Machine-learning estimates, not calculations

F-43m CdSe(100) on Fm-3m CaSe(100) / ML-predicted r2SCAN+rVV10 / separation work 0.7 J/m²
Pt(111) with an AcH₂(111) overlayer / ML-predicted r2SCAN+rVV10 / separation work 3.7 J/m²
TiH₂(112) with a TiRe(110) overlayer / ML-predicted r2SCAN+rVV10 / separation work 4.1 J/m²
C2/m Pt3Si(11-1) on Fddd TiSi2(001) / ML-predicted r2SCAN+rVV10 / separation work 3.8 J/m²